Values estimated by a neural network for materials that may not exist.

We ran ML-DD-r2SCANH with spin-orbit coupling on Na2Al2W3TeO16 (space group P1) and found that its predicted bandgap is 5.46 eV.

When non-crystalline (HfO2)0.697(Ga2O3)0.124(SiO2)0.18 is calculated with ML-r2SCAN (remark: a learned potential made the glass), the static relative permittivity is 14.2.